Li2TlAlTe4 (#121) by ML-r2SCAN shifted to the HSE06 gap -> onset of direct absorption at 10 per μm 2.11 eV
NaLiMn2Cl6 (#160) by ML-r2SCAN+U shifted to the HSE06 gap -> onset of direct absorption at 10 per μm 6.14 eV
Ti5InNi3BiSb4Rh2 (#14) by ML-r2SCAN shifted to the HSE06 gap -> onset of direct absorption at 10 per μm 1.37 eV
NaPu(CO3)2 (#26) by ML-r2SCAN shifted to the HSE06 gap -> onset of direct absorption at 10 per μm 5.86 eV
NiMnUO6 (#102) by ML-r2SCAN+U shifted to the HSE06 gap -> onset of direct absorption at 10 per μm 3.20 eV
Rb2LaPuTe4 (#10) by ML-r2SCAN+rVV10 shifted to the HSE06 gap -> onset of direct absorption at 10 per μm 2.85 eV
RuAsO4 (#52) by ML-r2SCAN shifted to the HSE06 gap -> onset of direct absorption at 10 per μm 2.14 eV
Na2PaF7 (#15) by ML-r2SCAN shifted to the HSE06 gap + SOC -> onset of direct absorption at 10 per μm 6.33 eV
C7H12ClNiN5O6 (P-1) by ML-r2SCAN+rVV10 shifted to the HSE06 gap -> onset of direct absorption at 10 per μm 5.04 eV
BaLa2PbO6 (#14) by ML-r2SCAN shifted to the HSE06 gap -> onset of direct absorption at 10 per μm 4.25 eV
Na2PtNpO6 (#163) by ML-r2SCAN shifted to the HSE06 gap -> onset of direct absorption at 10 per μm 3.45 eV
K2CuUCl8 (#4) by ML-r2SCAN+U+rVV10 shifted to the HSE06 gap -> onset of direct absorption at 10 per μm 2.30 eV
BaCa2In6O12 (#215) by ML-r2SCAN shifted to the HSE06 gap -> onset of direct absorption at 10 per μm 4.44 eV
scandium orthoniobate (ScNbO4) (#15) by ML-r2SCAN shifted to the HSE06 gap -> onset of direct absorption at 10 per μm 5.43 eV
Na3Y(CO3)3 (#40) by ML-r2SCAN shifted to the HSE06 gap -> onset of direct absorption at 10 per μm 7.92 eV
NO4PbCl3 (#146) by ML-r2SCAN shifted to the HSE06 gap + SOC -> onset of direct absorption at 10 per μm 3.59 eV
PdCrF5 (#19) by ML-r2SCAN+U shifted to the HSE06 gap -> onset of direct absorption at 10 per μm 3.06 eV
SrLaAgS3 (C2/m) by ML-r2SCAN+rVV10 shifted to the HSE06 gap -> onset of direct absorption at 10 per μm 3.39 eV
KAgIn2O4 (#82) by ML-r2SCAN shifted to the HSE06 gap -> onset of direct absorption at 10 per μm 2.82 eV
Cu2ReI6 (#148) by ML-r2SCAN+rVV10 shifted to the HSE06 gap -> onset of direct absorption at 10 per μm 1.70 eV
ordered Ta1.5Nb0.5O5 (#19) by ML-r2SCAN shifted to the HSE06 gap -> onset of direct absorption at 10 per μm 5.16 eV
La3Tc2O9 (P-1) by ML-r2SCAN shifted to the HSE06 gap -> onset of direct absorption at 10 per μm 1.97 eV
AlSiS3 (#1) by ML-r2SCAN+rVV10 shifted to the HSE06 gap -> onset of direct absorption at 10 per μm 4.21 eV
AgBrF5 (#2) by ML-r2SCAN+rVV10 shifted to the HSE06 gap -> onset of direct absorption at 10 per μm 2.56 eV